{"compound": "Ba0.5Ca0.5Zr0.5Ti0.5O3/BaSnO3 on LaGaO3(001)", "method": "an ML model of a dielectric-dependent hybrid + spin-orbit coupling", "remark": "this method failed a lab check", "CBO (BaSnO3 − Ba0.5Ca0.5Zr0.5Ti0.5O3) [eV]": -1.13}
{"compound": "interface of Ca0.5Sr0.5TiO3 with KTaO3, coherently strained to (001)-oriented LaScO3", "method": "an ML model of a dielectric-dependent hybrid + spin-orbit coupling", "remark": "this method failed a lab check", "CBO (KTaO3 − Sr0.5Ca0.5TiO3) [eV]": -0.05}
{"compound": "interface of β-Ga2O3 with β-Ga0.5Al1.5O3, coherently strained to (010)-oriented β-Al0.5In0.25Ga1.25O3", "method": "an ML model of a dielectric-dependent hybrid + spin-orbit coupling", "remark": "this method failed a lab check", "CBO (β-Al1.5Ga0.5O3 − β-Ga2O3) [eV]": 1.44}
{"compound": "Sr0.5Pb0.5Zr0.75Hf0.25O3/Sr0.5Pb0.5SnO3 on SrTiO3(001)", "method": "an ML model of a dielectric-dependent hybrid + spin-orbit coupling", "remark": "this method failed a lab check", "CBO (Sr0.5Pb0.5SnO3 − Sr0.5Pb0.5Zr0.75Hf0.25O3) [eV]": -1.00}
{"compound": "interface of Ba0.5Pb0.5Zr0.5Ti0.5O3 with KNbO3, coherently strained to (001)-oriented BaTiO3", "method": "an ML model of a dielectric-dependent hybrid + spin-orbit coupling", "remark": "this method failed a lab check", "CBO (KNbO3 − Ba0.5Pb0.5Zr0.5Ti0.5O3) [eV]": -1.20}
{"compound": "interface of β-Ga0.75Al1.25O3 with β-Ga1.25Al0.75O3, coherently strained to (001)-oriented β-Ga2O3", "method": "an ML model of a dielectric-dependent hybrid + spin-orbit coupling", "remark": "this method failed a lab check", "CBO (β-Al0.75Ga1.25O3 − β-Al1.25Ga0.75O3) [eV]": -0.47}
{"compound": "CaZrO3/Na0.5Ag0.5TaO3 on NaTa0.75Nb0.25O3(001)", "method": "an ML model of a dielectric-dependent hybrid + spin-orbit coupling", "remark": "this method failed a lab check", "CBO (Na0.5Ag0.5TaO3 − CaZrO3) [eV]": -1.84}
{"compound": "interface of BiY0.75Al0.25O3 with LaScO3, coherently strained to (001)-oriented CaZrO3", "method": "an ML model of a dielectric-dependent hybrid + spin-orbit coupling", "remark": "this method failed a lab check", "CBO (LaScO3 − BiAl0.25Y0.75O3) [eV]": 1.73}
{"compound": "interface of BiSc0.25Al0.75O3 with SrTiO3, coherently strained to (001)-oriented BiInO3", "method": "an ML model of a dielectric-dependent hybrid + spin-orbit coupling", "remark": "this method failed a lab check", "CBO (SrTiO3 − BiAl0.75Sc0.25O3) [eV]": -0.03}
{"compound": "interface of NaTaO3 with CaSn0.75Hf0.25O3, coherently strained to (001)-oriented KNbO3", "method": "an ML model of a dielectric-dependent hybrid + spin-orbit coupling", "remark": "this method failed a lab check", "CBO (CaHf0.25Sn0.75O3 − NaTaO3) [eV]": 0.94}
{"compound": "interface of β-In0.25Al0.75GaO3 with β-Ga0.75Al1.25O3, coherently strained to (−201)-oriented β-Al0.5In0.25Ga1.25O3", "method": "an ML model of a dielectric-dependent hybrid + spin-orbit coupling", "remark": "this method failed a lab check", "CBO (β-Al1.25Ga0.75O3 − β-Al0.75In0.25GaO3) [eV]": 0.46}
{"compound": "interface of β-Al0.5In0.25Ga1.25O3 with β-Ga0.75Al1.25O3, coherently strained to (001)-oriented β-Al1.5In0.5O3", "method": "an ML model of a dielectric-dependent hybrid + spin-orbit coupling", "remark": "this method failed a lab check", "CBO (β-Al1.25Ga0.75O3 − β-Al0.5In0.25Ga1.25O3) [eV]": 0.91}